Estimates for ideal, clean interfaces

Task: estimate the surrogate r2SCAN+rVV10 result for Pa-3 CuS2(100) on I4/mmm Bi2O2Se(101) (remark: this method failed a lab check: work of separation).
Answer: work of separation 0.41 J/m²

Task: estimate the surrogate r2SCAN+rVV10 result for R-3m Y2C(0001) on Imma BaAg2(112).
Answer: work of separation 1.61 J/m²

Q: What does surrogate r2SCAN+rVV10 give for LaGa2(10-11) (P6/mmm) deposited on La2BiO2(101) (I4/mmm)?
A: The work of separation is 1.47 J/m².

Q: What does surrogate r2SCAN+rVV10 give for Pm-3m ScAl3(111) on Fd-3m ZnGa2O4(111) (remark: this method failed a lab check: work of separation)?
A: The work of separation is 2.82 J/m².